According to ML-r2SCAN with HSE06 band edges, AlAs (110) with a WNi4 overlayer (remark: this method failed a lab check) has an electron barrier of 0.9 eV.

At the ML-r2SCAN with HSE06 band edges level, β-Ga2O3 (001) with a VAu2 overlayer (remark: this method failed a lab check) shows an electron barrier of 0.4 eV.

According to ML-r2SCAN with HSE06 band edges, AlSb (001) with a Mo5Si3 overlayer (remark: this method failed a lab check) has an electron barrier of 1.0 eV.

According to ML-r2SCAN with HSE06 band edges, O-terminated diamond (001) with a ScP overlayer (remark: this method failed a lab check) has an electron barrier of 3.5 eV.

At the ML-r2SCAN with HSE06 band edges level, CuAl on H-terminated diamond(110) (remark: this method failed a lab check) shows an electron barrier of 4.9 eV.

At the ML-r2SCAN with HSE06 band edges level, β-Ga2O3 (100) with a Sc3RuC4 overlayer (remark: this method failed a lab check) shows an electron barrier of 0.0 eV.

At the ML-r2SCAN with HSE06 band edges level, CdS (0001) with a ZrRh3 overlayer (remark: this method failed a lab check) shows an electron barrier of -0.2 eV.

At the ML-r2SCAN with HSE06 band edges level, YCo2 on AlGaSb2(110) (remark: this method failed a lab check) shows an electron barrier of 0.3 eV.